Approximate values: calculated results with some random noise added.

With the approximate HSE06 hybrid DFT functional, the partition energy (inside Ge less inside Si) for Cu in an interfacial interstitial site of the Ge-on-Si(111) heterostructure (impurity sheet density 1.95×10¹⁴ cm⁻²) (remark: another sort of site lies lower) works out to about 0.44 eV.
Using approximate r2SCAN meta-GGA, we find that the migration barrier (within the (0 0 1) plane) for Co interstitial migration in wurtzite AlN (neutral, unpaired electrons: 1) (remark: The lowest form's or the saddle's largest moves, in the smaller cell and then in HSE06, add up to over 0.8 Å, so HSE06's value is less sure) is about 1.22 eV.
Applied to a B dopant on a Be site paired with a F dopant on an O site in bromellite (BeO) (remark: B_Be–F_O can rearrange into a lower defect), approximate HSE06 hybrid DFT gives the binding energy (positive if they attract) (B_Be(0) + F_O(+1) → B_Be–F_O(+1)) as about 1.0 eV.
Applied to V3Si on Si(111), with segregated Te (remark: this method failed its lab check), approximate r2SCAN with HSE06 band edges gives the hole barrier as 1.2 eV.
For reference, the approximate HSE06 + spin-orbit coupling hole barrier from the first layer into the second for InxAl1−xP (x = 0.0625)/GaP grown on GaP(001) is -0.6 eV.
Method: approximate r2SCAN meta-GGA; property: transition level above valence band (0/-1); structure: a Ta dopant on a Hf site paired with an O vacancy defect in ordered Hf0.5Zr0.5O2 (#7, modeled as an ordered alloy); value: about 4.16 eV.
Modelling N on O's site next to Zn on Ga's site in beta-Ga2O3 (C2/m) (remark: the host may rearrange around N_O–Zn_Ga(+4)) with approximate HSE06 hybrid DFT, one finds that the binding energy (positive if they attract) (N_O(+4) + Zn_Ga(0) → N_O–Zn_Ga(+4)) is about 1.55 eV.
For the Si/Si0.75Ge0.25(001) heterostructure with Mg replacing an interfacial Ge or Si atom (impurity sheet density 1.66×10¹⁴ cm⁻²) (remark: the alloy is an ordered stand-in), the approximate r2SCAN meta-GGA segregation energy (from the interior of Si0.75Ge0.25) is -0.06 eV.
In the case of GaP/GaAs grown on AlAs0.25P0.75(001), the electron barrier from the first layer into the second from approximate HSE06 + spin-orbit coupling is about 0.08 eV.
As for a Sc dopant on a Hf site paired with an O vacancy defect in monoclinic HfO2, the binding energy (positive if they attract) (Sc_Hf(-1) + v_O(+2) → Sc_Hf–v_O(+1)) with approximate PBE0 comes out at 1.06 eV.
Based on approximate r2SCAN+rVV10, the unrelaxed work of separation for the 1L-α-In2Se3 (octahedral In down)/Ru(10-11) interface (remark: the sheet didn't stay whole) is estimated at about 3.49 J/m².
The approximate HSE06 hybrid DFT functional places the binding energy (positive if they attract) (Fermi level at mid-gap) for a C dopant on an Al site paired with a Cl dopant on an O site in corundum (Al2O3) (remark: C_Al–Cl_O can rearrange into a lower defect) at about 0.94 eV.
